Surrogate-model predictions

Calculations on rhombohedral Bi<sub>4</sub>Se<sub>3</sub>(0001)/cubic BP(111)B with estimated r2SCAN+rVV10 (remark: this method failed a lab check: work of separation) yield an ideal work of separation (W<sub>sep</sub>) of 0.65 J/m².
With estimated r2SCAN+rVV10, we obtain for cubic LuRh<sub>2</sub>(110)/orthorhombic Ru<sub>2</sub>Si(010) an ideal work of separation (W<sub>sep</sub>) of 4.28 J/m².
With estimated r2SCAN+rVV10, we obtain for cubic GaP(111)A/trigonal Mg<sub>3</sub>Sb<sub>2</sub>(0001) an ideal work of separation (W<sub>sep</sub>) of 1.18 J/m².
With estimated r2SCAN+rVV10, we obtain for P-31m Li2ZrF6(10-10) on R-3c GaBO3(10-11) an ideal work of separation (W<sub>sep</sub>) of 0.72 J/m².
Calculations on cubic CaSe(100)/cubic Mg<sub>3</sub>NF<sub>3</sub>(100) with estimated r2SCAN+rVV10 yield an ideal work of separation (W<sub>sep</sub>) of 0.96 J/m².
With estimated r2SCAN+rVV10, we obtain for trigonal Ti<sub>2</sub>O(01-11)/cubic CuBr(110) (remark: this method failed a lab check: work of separation) an ideal work of separation (W<sub>sep</sub>) of 1.72 J/m².
With estimated r2SCAN+rVV10, we obtain for orthorhombic MgB<sub>4</sub>(001)/tetragonal BaO<sub>2</sub>(110) an ideal work of separation (W<sub>sep</sub>) of 0.83 J/m².
With estimated r2SCAN+rVV10, we obtain for tetragonal V<sub>3</sub>B<sub>2</sub>(110)/orthorhombic PtSi(101) an ideal work of separation (W<sub>sep</sub>) of 4.51 J/m².
With estimated r2SCAN+rVV10, we obtain for cubic TaRuSb(100)/orthorhombic Ba<sub>2</sub>PdF<sub>6</sub>(100) an ideal work of separation (W<sub>sep</sub>) of 1.72 J/m².
Calculations on orthorhombic SrNbO<sub>3</sub>(101)/hexagonal Zr<sub>5</sub>Si<sub>3</sub>(10-10) with estimated r2SCAN+rVV10 yield an ideal work of separation (W<sub>sep</sub>) of 3.03 J/m².
Calculations on Pnma LaFeO3(100) on Pm-3m K3OI(100) with estimated r2SCAN+rVV10 yield an ideal work of separation (W<sub>sep</sub>) of 1.35 J/m².
Calculations on cubic Co<sub>2</sub>MnSn(110)/tetragonal AlGaAs<sub>2</sub>(112) [zincblende (110)] with estimated r2SCAN+rVV10 (remark: this method failed a lab check: work of separation) yield an ideal work of separation (W<sub>sep</sub>) of 1.88 J/m².